In0.125Ga0.875As0.1875Sb0.8125/CdS1−xSex (x = 0.1875) heterojunction on GaSb(110); ML-HSE06 with spin–orbit coupling (remark: this method failed a lab check); valence band offset of In0.125Ga0.875As0.1875Sb0.8125 with respect to CdS0.8125Se0.1875: 1.7 eV
AlxGa1−xAs (x = 0.8125)/In0.0625Al0.875Ga0.0625As0.8125Sb0.1875 heterojunction on GaAs(001); ML-HSE06 with spin–orbit coupling (remark: this method failed a lab check); valence band offset of Al0.8125Ga0.1875As with respect to In0.0625Al0.875Ga0.0625As0.8125Sb0.1875: -0.4 eV